Surrogate-model predictions

## wurtzite GaN, Ta on Ga's site next to interstitial N
ML-estimated HSE06 results
energy released by the reaction Ta_Ga(+1) + N_i(-1) → Ta_Ga–N_i(0): 1.86 eV